Surrogate-model predictions

Calculations on P-4m2 Ga2AsP(001) [zincblende (100)] on Fm-3m KI(100) with ML-r2SCAN+rVV10 yield a work of interfacial separation of 0.28 J/m2.
With ML-r2SCAN+rVV10, we obtain for trigonal Sb₂Te (0001) covered by cubic TiTc (111) a work of interfacial separation of 3.46 J/m2.
With ML-r2SCAN+rVV10, we obtain for hexagonal Nb₂AlC (0001) covered by tetragonal Hf₃Ge (110) a work of interfacial separation of 4.84 J/m2.
Calculations on tetragonal Ba₄As₂O (001) covered by cubic VTc (110) with ML-r2SCAN+rVV10 (remark: this method failed a lab check: work of separation) yield a work of interfacial separation of 1.53 J/m2.
Calculations on orthorhombic ZnSb (010) covered by tetragonal Ti₅Se₄ (100) with ML-r2SCAN+rVV10 (remark: this method failed a lab check: work of separation) yield a work of interfacial separation of 0.62 J/m2.
Calculations on hexagonal NbGe₂ (10-10) covered by hexagonal La (0001) with ML-r2SCAN+rVV10 yield a work of interfacial separation of 2.89 J/m2.
Calculations on Pm-3n Nb3Sn(100) on Im-3m W(110) with ML-r2SCAN+rVV10 yield a work of interfacial separation of 4.46 J/m2.
With ML-r2SCAN+rVV10, we obtain for cubic ScAl₃ (100) covered by hexagonal NbGe₂ (0001) a work of interfacial separation of 2.81 J/m2.